ML estimates for possibly hypothetical materials (not simulated directly)

We ran ML-r2SCAN meta-GGA on Au/V site exchange in AuVO3 in Imma, orthorhombic (charge: 0) and found that its antisite pair formation energy (nearby sites) is 3.05 eV. We ran ML-r2SCAN meta-GGA on an isolated Zr solute atom in elemental ruthenium in P6_3/mmc, hexagonal and found that its impurity solution energy relative to its pure element is -0.27 eV. When VCr2Se6 in P-31m is calculated with ML-r2SCAN+rVV10, the formation energy per atom is -0.69 eV/atom. We ran ML-HSE06 + spin-orbit coupling on the GaSb/GaSb0.75P0.25 heterojunction grown on Zn0.25Cd0.75Se(001) (remark: this method failed a lab check) and found that its valence band offset of GaSb with respect to GaP0.25Sb0.75 is 0.23 eV.